Calculated results with some random noise added

Task: estimate the approximate DFT-HSE06 result for a defect pair of Hf-site Ta and Hf-site Sn in baddeleyite-type hafnium oxide (remark: some electrons of Sn_Hf–Ta_Hf(-2) may be the host's own).
Answer: binding energy (positive if they attract) (Sn_Hf(-2) + Ta_Hf(0) → Sn_Hf–Ta_Hf(-2)) 0.54 eV